Approximate values: calculated results with some random noise added.

For Hf-vacancy-assisted migration of Hf-site Y in monoclinic hafnia (No. 14, net charge -5) (remark: The guest and the vacancy have formal charges of one sign, so they may repel, and be kept together only by the definition), the approximate HSE06 migration barrier (along [0 0 1]) is 3.30 eV.
If approximate HSE06 is used for N incorporated on the O sublattice complexed with Y incorporated on the Zr sublattice in monoclinic zirconium dioxide (No. 14), the resulting metastable transition level below conduction band (+3/+2) is about 3.1 eV.
Approximate HSE06 | a substitutional P impurity complexed with a substitutional Zn impurity in silicon (remark: at or just beyond a band edge in HSE06) | transition level above valence band (+1/0) | about -0.29 eV
For Al incorporated on the Si sublattice complexed with P incorporated on the Si sublattice in sinoite (disilicon dinitride oxide), the transition level above valence band (0/-2) at the approximate HSE06 level of theory is 5.4 eV.
In this work, the segregation energy (from the interior of Si) for the chlorine interstitial defect at the interface formed by Si₀.₇₅Ge₀.₂₅ on the (110) face of silicon (2D concentration of 1.19×10¹⁴ atoms per cm²) (remark: the alloy is an ordered stand-in) at the approximate r2SCAN level is about -0.1 eV.
According to approximate r2SCAN, the solute-vacancy binding energy (positive if they attract) for Ni-vacancy-assisted migration of Ni-site Pd in nickel equals 0.2 eV.
The approximate HSE06 number for the binding energy (positive if they attract) (between neutral defects) of B incorporated on the Si sublattice complexed with O incorporated on the C sublattice in 4H-silicon carbide is 3.97 eV.
The table lists the approximate r2SCAN free energy of segregation to grain boundaries for the Au(Ti) alloy at 750 K as -0.42 eV.
The migration barrier (in all three dimensions) for B-vacancy-assisted migration of B-site Hf in zinc-blende boron arsenide (No. 216, doubly negative) (remark: In r2SCAN the search met a form with two or more host atoms on other elements' sites, 1.5 eV under the path's top; In r2SCAN, at the lowest form, the triplet lies only +0.37 eV from the closed shell before it relaxes, and it has a path only in the smaller cell), according to approximate HSE06, is about 3.11 eV.
For tellurium replacing germanium or silicon at the interface between the Ge layer and the Si₀.₂₅Ge₀.₇₅(001) substrate (2D concentration of 0.79×10¹⁴ atoms per cm²) (remark: the alloy is an ordered stand-in), the approximate r2SCAN segregation energy (from the interior of Ge) is 0.0 eV.
Checked the approximate r2SCAN lowest energy found relative to the nearest pair (charge 0, 3.61 Å apart) for N incorporated on the C sublattice complexed with Sc incorporated on the Si sublattice in 4H-silicon carbide and got 1.16 eV.
For a ScSi/Si(111) Schottky junction, with Ga segregation (remark: this method failed its lab check), the approximate r²SCAN with HSE06 band edges electron barrier is 0.46 eV.
For Ca on Ga's site next to Ti on Ga's site in beta-Ga2O3 (C2/m) (remark: at or just beyond a band edge in HSE06), approximate PBE0 gives the transition level below conduction band (0/-1) as 0.44 eV.
The predicted metastable transition level below conduction band (-2/-3) for Al incorporated on the Zr sublattice complexed with Sr incorporated on the Hf sublattice in ordered Hf₀.₅Zr₀.₅O₂ (No. 7, ordered alloy phase), using approximate HSE06, is 4.26 eV.
The predicted migration barrier (in all three dimensions) for Ir-vacancy-assisted migration of Ir-site Re in iridium, using approximate r2SCAN, is about 3.8 eV.
The value we adopt for the approximate r2SCAN segregation energy at the deepest site of the Pt(K) alloy at 800 K is about -2.9 eV.
